Machine-learning estimates, not calculations

| Formula | Symmetry | System | Method | Remark | (0/−1) thermodynamic transition level above the valence band edge [eV] |
|---|---|---|---|---|---|
| wurtzite aluminium nitride | P6_3mc | complex formed by substitutional Zn on the Al site and Cr in an interstitial position (Zn_Al–Cr_i) | ML-estimated HSE | shallow levels aren't counted | 4.54 |